| crystal | space group | functional | remark | result |
|---|---|---|---|---|
| rubidium palladium molybdenum oxide (Rb₂PdMoO₄) | Fddd, no. 70 | ML-r2SCAN + SOC | - | energy separation of the spin-split valence bands 0.00 meV |
| glassy silicon-carbon-nitrogen (64 at.% Si, 10 at.% C and 26 at.% N, ρ = 2.467 g/cm³) | - | ML-r2SCAN+rVV10 | a learned potential made the glass; the potential biases the coordination | mean coordination number 3.6 |